Estimates, from a fitted model

compound | ML-estimated Debye characteristic temperature [K]
BaSi2Ir2 282
Er$_{3}$Al$_{2}$N 344
orthorhombic YRhSi$_{2}$ [Immm, orthorhombic] 401
Mo1.3W0.7Te4 [Pmn21] 152
Gd8Si11 357
Ga$_{12}$Mn$_{8}$Sb$_{7}$Tm$_{21}$ 261
TiCoSb$_{0.94}$Ge$_{0.06}$ 414
In$_{2}$Ga$_{4}$Hg$_{4}$Se$_{13}$ 184
Ba$_{2}$CS 180
PtGe$_{4}$ 304
Nb0.8FeAs0.02P0.98 [F-43m] 536
NbSnIr$_{2}$ 236
Ti$_{9}$SnAu$_{3}$ 326
BaGaNiO$_{4}$ 353
CaMn$_{2}$ 328
K$_{7}$Ga$_{3}$As$_{6}$ 198
Pt$_{0.9}$Ag$_{0.1}$ 248
ScTaTiVCr 278
CsAl$_{2}$As$_{2}$ 236
Ti$_{3}$Al$_{0.4}$Ga$_{0.6}$ 457
Al$_{5}$Pr$_{3}$S$_{12}$ 347
NdMoTeO$_{6}$ 318
SmFe₄Cu₃Se₁₂ 251
TiMnNbV 349
Ba0.31Sr0.69Pb3 132
tetragonal Pr$_{0.9604}$Gd$_{0.0196}$Sb$_{0.81}$Te$_{1.21}$ [P4/nmm, tetragonal] 214
Sr1.4Ba0.6B5ClO9 447
Co$_{3}$SnAs 287
SrBi2Rh 172
HfBr 189
Zr$_{5}$Te$_{3}$ 240
Ba$_{4}$Pd$_{2}$O 143